Rough figures, taken from calculations and perturbed at random.

Density functional theory with approximate DFT (r2SCAN) puts the (3+/5+) thermodynamic transition level above the valence band edge for carbon replacing oxygen neighboring a hydrogen interstitial in monoclinic hafnium oxide (P21/c) (remark: C_O–H_i(+5) may not be converged) at about 0.90 eV.
For Nb2Se3 on Si(110) (remark: this method failed its lab check), the approximate r2SCAN with HSE06 band edges φBp is 1.31 eV.
The approximate hybrid DFT (HSE06) functional places the migration barrier for 3D percolation for N migration by the vacancy mechanism in C (Fd-3m, diamond-cubic, on C's site, paired with a vacancy of C, charge 0, unpaired electrons: 1) at about 6.31 eV.
Approximate DFT (r2SCAN) predicts the (1−/0) thermodynamic transition level above the valence band edge for aluminum replacing silicon neighboring aluminum replacing silicon in 4H-silicon carbide (P63mc) to be about 0.49 eV.
The binding energy Eb for La_Ca^1+ + O_F^1+ → (La_Ca-O_F)^2+ (energy released on pairing) obtained with approximate hybrid DFT (HSE06) for lanthanum replacing calcium neighboring oxygen replacing fluorine in calcium fluoride (Fm-3m) (remark: the host may rearrange around La_Ca–O_F(+2); the host may rearrange around O_F(+1)) is -0.2 eV.
